Surrogate-model predictions

The +2 state of interstitial Ru in Al2O3 (space group C2/m) (θ-phase) was studied in ML-predicted r2SCAN, where its diffusion barrier equals 1.24 eV.

Within ML-predicted r2SCAN, interstitial W atoms with charge 0 in SiC (3C) is found to have a hopping barrier for long-range diffusion of 2.06 eV.